Q: What does ML-BEEF-vdW, on RPBE's structures give for the (110) surface of Zr4Pd2N (Fd-3m)?
A: The adsorption energy of OH by BEEF-vdW is -2.3 eV.

Q: What does an ML model of the study of adsorption in HSE06 (starting from r2SCAN's structures) give for the (112) surface of CsCo4In8 (I4/mmm)?
A: The adsorption energy of H by HSE06 is -0.5 eV.

Q: What does ML-RPBE give for the (100) surface of Zr3ON3 (I-43m)?
A: The adsorption energy of CO by RPBE is -0.6 eV.

Task: estimate the ML-r²SCAN result for a (310)-oriented surface of LiTlGe₇ (P4̄3m, cubic).
Answer: adsorption energy of F by r2SCAN -1.5 eV

Task: estimate the ML model of the study of adsorption in HSE06+D4 (starting from r2SCAN's structures) result for a (112)-oriented surface of C₁₂H₁₈N₂O₂ (C2/c, monoclinic).
Answer: adsorption energy of O by HSE06+D4 2.5 eV

Task: estimate the ML-r²SCAN result for the (02-21) surface of CoNi4H (R-3m).
Answer: adsorption energy of NH3 by r2SCAN -1.0 eV

Q: What does ML-RPBE give for the (110) surface of TaPt2 (I4/mmm)?
A: The adsorption energy of O by RPBE is -0.5 eV.

Task: estimate the ML-r²SCAN result for a (010)-oriented surface of Sr₆Hf₂SnO₁₂ (Cccm, orthorhombic).
Answer: adsorption energy of O by r2SCAN 2.2 eV

Q: What does an ML model of the study of adsorption in HSE06 (starting from r2SCAN's structures) give for a (110)-oriented surface of Ta₂NbOs (Fm3̄m, cubic)?
A: The adsorption energy of CH3 by HSE06 is -0.2 eV.

Q: What does ML-RPBE give for a (101̄4)-oriented surface of YZrN₂ (R3̄m, rhombohedral)?
A: The adsorption energy of C by RPBE is 3.5 eV.

Q: What does an ML model of the study of adsorption in HSE06+D4 (starting from r2SCAN's structures) give for the (101) surface of CaRh3Ga2 (Pnma)?
A: The adsorption energy of H by HSE06+D4 is -1.1 eV.

Q: What does an ML model of the study of adsorption in HSE06+D4 (starting from r2SCAN+rVV10's structures) give for a (010)-oriented surface of Ag₂ZnSiSe₄ (Pc, monoclinic)?
A: The adsorption energy of O by HSE06+D4 is 1.8 eV.

Task: estimate the ML-RPBE result for a (111)-oriented surface of Hf₄Ti₃Nb₂Fe₂Rh (P4/mmm, tetragonal).
Answer: adsorption energy of C by RPBE 0.4 eV

Task: estimate the ML-r²SCAN result for a (001)-oriented surface of LaHfRh (Pnma, orthorhombic).
Answer: adsorption energy of N by r2SCAN -2.5 eV

Q: What does ML-BEEF-vdW, on RPBE's structures give for a (0001)-oriented surface of Rh₂AsTe₂ (P6₃/mmc, hexagonal)?
A: The adsorption energy of C by BEEF-vdW is 4.8 eV.

Task: estimate the ML-r²SCAN result for the (01-12) surface of PtAs (R-3m).
Answer: adsorption energy of CO by r2SCAN -0.9 eV

Q: What does ML-RPBE give for a (110)-oriented surface of Zr₂RuOs (Fm3̄m, cubic)?
A: The adsorption energy of H by RPBE is -1.0 eV.

Task: estimate the ML-RPBE result for a (111̄)-oriented surface of strontium tellurite (C2/c, monoclinic).
Answer: adsorption energy of O by RPBE 2.8 eV

Q: What does ML-r²SCAN give for a (0001)-oriented surface of CaTaGe₄Mo₅ (P3̄1m, trigonal)?
A: The adsorption energy of NH3 by r2SCAN is -1.1 eV.

Task: estimate the ML-BEEF-vdW, on RPBE's structures result for a (201)-oriented surface of Y₆GeP₂S₃ (C2/m, monoclinic).
Answer: adsorption energy of CO by BEEF-vdW -0.7 eV

Q: What does ML-RPBE give for a (112̄0)-oriented surface of ZrPd₂CuIn₂ (P3̄m1, trigonal)?
A: The adsorption energy of H by RPBE is -0.3 eV.

Task: estimate the ML-RPBE result for the (130) surface of Ca3Ni6Sb4As2 (Immm).
Answer: adsorption energy of N by RPBE 0.6 eV

Task: estimate the ML model of the study of adsorption in HSE06 (starting from r2SCAN's structures) result for a (010)-oriented surface of Ag₂CdF₄ (Pbam, orthorhombic).
Answer: adsorption energy of CO by HSE06 -0.3 eV

Task: estimate the ML-RPBE result for the (01-15) surface of YPtSn (R-3).
Answer: adsorption energy of O by RPBE -1.3 eV